Rough figures, taken from calculations and perturbed at random

At the approximate HSE06 level, the N_O-F_i pair in monoclinic HfO2 (P21/c) (remark: N_O–F_i(+2) can rearrange into a lower defect; the host may rearrange around N_O–F_i(+2); N_O–F_i can rearrange into a lower defect; the host may rearrange around F_i(0); F_i can rearrange into a lower defect) shows a binding energy for N_O(+2) + F_i(0) → N_O–F_i(+2) of 1.38 eV.